Estimated by a model fitted to DFT

FeNi₃(110) grown on InS(100) by estimated r2SCAN+rVV10 (remark: this method failed a lab check: work of separation) => work of separation 2.3 J m-2
LaPt₂(111) grown on Cr₃C₂(001) by estimated r2SCAN+rVV10 => work of separation 3.02 J m-2
P21/c MoO2(100) on P21 Te2O5(10-1) by estimated r2SCAN+rVV10 (remark: this method failed a lab check: work of separation) => work of separation 2.58 J m-2
TiSi₂(111) (Fddd) grown on AlNbO₄(20-1) by estimated r2SCAN+rVV10 (remark: this method failed a lab check: work of separation) => work of separation 0.55 J m-2